These calculated values have been blurred a little, so none is exact

Calculations on Hf substituting for Al beside substitutional Ge on the Al sublattice in corundum (Al2O3) with approximate HSE06 yield a binding energy with the Fermi level at the valence band's top of -0.29 eV. Calculations on substitutional Nb on the Hf site directly beside a single F interstitial in monoclinic HfO2 with approximate HSE06 (remark: Nb_Hf–F_i can rearrange into a lower defect; F_i can rearrange into a lower defect) yield a defect-pair binding energy for Nb_Hf(-1) + F_i(-1) → Nb_Hf–F_i(-2) of 0.38 eV.